Estimates, from a fitted model

Columns: ML-estimated highest phonon frequency [cm⁻¹]; ML-estimated atomic volume [Å³]; ML-estimated Debye temperature Θ_D [K]; ML-estimated melting point [kelvins]; ML-estimated thermal conductivity [W/(m K)]
AlMn2O2(AsO4) (Cmcm) = 903, 11.5, 492, 1547, 3.1
Cl2O5 = 1194, 15.9, 206, 240, 2.2
Li2Co0.99Mn0.01W2O8 = 909, 10.5, 412, 1380, 2.7
Na2ZrTe3 (C2/m) = 212, 30, 178, 1190, 0.9
Ga2MoO6 = 902, 10.7, 568, 1488, 6.2
Li2PtC2 = 1855, 13.3, 338, 1310, 9
AuOF (C2/m) = 680, 13.8, 223, 830, 5.4
Ga2CoS4 = 430, 19.9, 286, 1382, 4.8